Machine-learning estimates, not calculations

Formula & Method & Remark & Result \\
\hline
Pnma SrRuO$_{3}$ (100) with a Fd$\bar{3}$m LaRh$_{2}$ (100) overlayer & surrogate r2SCAN+rVV10 & - & work of interfacial separation 2.81 J/m^2 \\
CoAl (110) on WO$_{3}$ ($\bar{1}$01) & surrogate r2SCAN+rVV10 & this method failed a lab check: a work of adhesion's change between two substrates & work of separation (WoS) 1.13 J/m^2 \\
Pm-3m Ca3BiN(110) on Fm-3m Rb2Se(110) & surrogate r2SCAN+rVV10 & - & work of interfacial separation 0.54 J/m^2 \\
Fm$\bar{3}$m LaN (100) with a Fd$\bar{3}$m LaNi$_{2}$ (100) overlayer & surrogate r2SCAN+rVV10 & this method failed a lab check: work of separation & work of interfacial separation 1.96 J/m^2 \\
Pa$\bar{3}$ PdSb$_{2}$ (100) with a P$\bar{6}$m2 MoC (10$\bar{1}$0) overlayer & surrogate r2SCAN+rVV10 & - & work of interfacial separation 1.98 J/m^2 \\
I4$_{1}$/a BaAu$_{2}$O$_{4}$ (100) with a Fm$\bar{3}$m Au (100) overlayer & surrogate r2SCAN+rVV10 & this method failed a lab check: work of separation & work of interfacial separation 1.73 J/m^2 \\
Pn$\bar{3}$m SiC$_{2}$N$_{4}$ (100) with a Fd$\bar{3}$m Pd$_{13}$Te$_{3}$ (100) overlayer & surrogate r2SCAN+rVV10 & this method failed a lab check: work of separation & work of interfacial separation 0.88 J/m^2 \\
P4/mcc TaTe$_{4}$ (100) with a P6$_{3}$/mmc Cr$_{2}$AlC (0001) overlayer & surrogate r2SCAN+rVV10 & - & work of interfacial separation 2.1 J/m^2 \\
R$\bar{3}$m KErS$_{2}$ (10$\bar{1}$4) with a P4$_{2}$/mnm TiO$_{2}$ (101) overlayer & surrogate r2SCAN+rVV10 & - & work of interfacial separation 0.65 J/m^2 \\
P6$_{3}$/mmc Os (10$\bar{1}$1) with a P4/mmm MnAl (001) overlayer & surrogate r2SCAN+rVV10 & - & work of interfacial separation 5.5 J/m^2 \\
P$\bar{3}$m1 SnS$_{2}$ (0001) with a P$\bar{3}$m1 MgO$_{2}$H$_{2}$ (0001) overlayer & surrogate r2SCAN+rVV10 & - & work of interfacial separation 0.27 J/m^2 \\
I4/mmm TiAl$_{3}$ (001) with a P6/mmm TaB$_{2}$ (10$\bar{1}$2) overlayer & surrogate r2SCAN+rVV10 & - & work of interfacial separation 3.82 J/m^2 \\